Within ML-DFT (r2SCAN), LuTa on amorphous Al2O3 (remark: a learned potential made the glass; this method failed a lab check) is found to have an effective work function of 3.41 eV.
Within ML-r²SCAN with HSE06 band edges, interstitial P in InAlP2 [I-42d] (remark: further charges may be stable) is found to have a transition level above valence band (+1/0) of 1.12 eV.
Within ML-DFT (r2SCAN), the (331) surface of CsBr [Fm-3m] is found to have a surface energy of 0.13 J/m2.
Within ML-DFT (r2SCAN), Sc2TeO6 [P321] is found to have a mean lattice thermal conductivity with one isotope of each element at 300 K by the Boltzmann equation in r2SCAN of 7.3 W/(m K).
Within ML-r²SCAN, quasi-harmonic to first order, SrInO3 [Pm-3m] is found to have a mean linear thermal expansion at 300 K by r2SCAN of 14.7 10⁻⁶/K.
Within an ML model of a learned potential, amorphous Ge28Si12Se60 is found to have a density of 4.01 g/cm³.
The (101) surface of Ti2AgAl [P4/mmm] was studied in ML-DFT (r2SCAN), where its surface energy equals 1.84 J/m2.
MoSiO5 [C2/c] was studied in ML-hybrid DFT (HSE06) (remark: without LO-TO splitting), where its highest zone-center phonon equals 1108 cm-1.